Estimated by a model fitted to DFT

surrogate r²SCAN+rVV10 predicts that P-3m1 Ag2F(10-10) on P63/mmc Zr3Al3C5(0001) has a separation work of 3.3 J/m².
surrogate r²SCAN+rVV10 predicts that ScAs(100) [Fm-3m] grown on ThOS(001) [P4/nmm] (remark: this method failed a lab check: work of separation) has a separation work of 1.4 J/m².
surrogate r²SCAN+rVV10 predicts that ScB12(110) [Fm-3m] grown on LaAlO3(11-20) [R-3c] (remark: this method failed a lab check: work of separation) has a separation work of 2.5 J/m².
surrogate r²SCAN+rVV10 gives TaN(10-10) [P-62m] grown on Pt2B(10-10) [P6_3/mmc] a separation work of 4.3 J/m².
surrogate r²SCAN+rVV10 predicts that P21/c Co2Al9(001) on Pnma FeB(110) has a separation work of 3.5 J/m².
surrogate r²SCAN+rVV10 gives SrZrO3(100) [Pm-3m] grown on C(100) [Fd-3m] a separation work of 2.2 J/m².
surrogate r²SCAN+rVV10 predicts that Rb2Se(110) [Fm-3m] grown on CdSnP2(110) [I-42d] has a separation work of 0.7 J/m².
surrogate r²SCAN+rVV10 gives Ni2B(211) [I4/mcm] grown on Ni3N(11-21) [P6_322] a separation work of 3.9 J/m².
surrogate r²SCAN+rVV10 predicts that a Be(0001) coating on Ti5Si3(10−10) (remark: this method has passed no lab check, and failed one on pairs that react) has an ideal work of separation (W_sep) of 3.1 J/m².
surrogate r²SCAN+rVV10 predicts that P63/mmc LiNbO2(0001) on Cmc21 Si2N2O(010) has a separation work of 1.1 J/m².
surrogate r²SCAN+rVV10 gives TaAs2(20-1) [C2/m] grown on ZrS2(0001) [P-3m1] (remark: this method failed a lab check: work of separation) a separation work of 0.4 J/m².
surrogate r²SCAN+rVV10 gives FeCo(110) [Pm-3m] grown on ErMg(110) [Pm-3m] a separation work of 3.3 J/m².